Estimated by a model fitted to DFT

Q: What does ML-r2SCAN+rVV10 give for Hf3Ge2(110)/Pd4Se(001)?
A: The work of separation is 5.08 J/m².

Task: estimate the ML-r2SCAN+rVV10 result for LiTl(110)/Ga2Se3(010) (remark: this method failed a lab check: work of separation).
Answer: work of separation 1.11 J/m²

Task: estimate the ML-r2SCAN+rVV10 result for PdHg(110)/monoclinic MoO2(010).
Answer: work of separation 0.84 J/m²

Task: estimate the ML-r2SCAN+rVV10 result for tetragonal MoO2(101)/NiSb(10-10).
Answer: work of separation 1.24 J/m²

Task: estimate the ML-r2SCAN+rVV10 result for trigonal Si3N4(10-10)/BiAlO3(11-20).
Answer: work of separation 4.43 J/m²

Q: What does ML-r2SCAN+rVV10 give for Fm-3m Cu(110) on P-421c Pd4Se(001)?
A: The work of separation is 3.56 J/m².

Task: estimate the ML-r2SCAN+rVV10 result for a CuPd(110) coating on BeAl2O4(100) (remark: this method failed a lab check: a work of adhesion's change between two substrates).
Answer: work of separation 1.56 J/m²

Task: estimate the ML-r2SCAN+rVV10 result for a Pb(001) coating on LaGaO3(120) (remark: this method failed a lab check: a work of adhesion's change between two substrates).
Answer: work of separation 0.53 J/m²

Task: estimate the ML-r2SCAN+rVV10 result for PtCoO2(0001)/CaBr2(110) (remark: this method failed a lab check: work of separation).
Answer: work of separation 1.29 J/m²

Q: What does ML-r2SCAN+rVV10 give for P-6m2 WC(10-11) on P6/mmm YB2(10-11)?
A: The work of separation is 3.28 J/m².

Task: estimate the ML-r2SCAN+rVV10 result for VIr3(110)/Y2BiO2(103).
Answer: work of separation 2.32 J/m²

Q: What does ML-r2SCAN+rVV10 give for FeAl6(111)/WSi2(001)?
A: The work of separation is 2.57 J/m².